Machine-learning estimates, not calculations

{"compound": "Fm-3m Al(111)/C2/m Ti8Se3(001) stack", "method": "ML-estimated r2SCAN+rVV10", "work of separation [J/m²]": 2.53}
{"compound": "F-43m ZnS(110)/Pm-3m RbHgF3(110) stack", "method": "ML-estimated r2SCAN+rVV10", "work of separation [J/m²]": 1.12}
{"compound": "Pnma Ca2SiO4(110)/P-3m1 HfSe2(0001) stack", "method": "ML-estimated r2SCAN+rVV10", "work of separation [J/m²]": 0.32}
{"compound": "Fm-3m NiSi2(110)/P63/mmc BN(0001) stack", "method": "ML-estimated r2SCAN+rVV10", "remark": "this method failed a lab check: work of separation", "work of separation [J/m²]": 0.37}
{"compound": "Cmcm ScGe(001)/R-3m Ge4As2Te7(0001) stack", "method": "ML-estimated r2SCAN+rVV10", "remark": "this method failed a lab check: work of separation", "work of separation [J/m²]": 0.92}
{"compound": "Pnnm PtGe2(101)/Pm-3m Sc3InN(100) stack", "method": "ML-estimated r2SCAN+rVV10", "work of separation [J/m²]": 3.15}
{"compound": "Pm-3m TmTl(110) on Pm-3m ErMg(110)", "method": "ML-estimated r2SCAN+rVV10", "work of separation [J/m²]": 2.23}
{"compound": "P63mc CdSe(11-20)/Pnma Sr3GeO(010) stack", "method": "ML-estimated r2SCAN+rVV10", "work of separation [J/m²]": 1.16}
{"compound": "P6/mmm YCo5(10-10)/I4/mcm Ni2B(101) stack", "method": "ML-estimated r2SCAN+rVV10", "work of separation [J/m²]": 4}
{"compound": "P63/mmc MnTe(10-10)/Cmcm AgCuS(001) stack", "method": "ML-estimated r2SCAN+rVV10", "work of separation [J/m²]": 1.09}
{"compound": "Fm-3m Al(111)/Ibam SiSe2(100) stack", "method": "ML-estimated r2SCAN+rVV10", "remark": "this method failed a lab check: work of separation", "work of separation [J/m²]": 0.22}
{"compound": "fluorite-structured CoSi2(110) with a Fe(110) overlayer", "method": "ML-estimated r2SCAN+rVV10", "remark": "this method has passed no lab check, and failed one on pairs that react", "work of separation [J/m²]": 4.02}